Values estimated by a neural network for materials that may not exist (not simulated directly)

Q: What does ML-r²SCAN give for Hf4Cu2Ag5 (space group P2/m)?
A: The ρλ product along the best axis is 13 ×10⁻¹⁶ Ω m².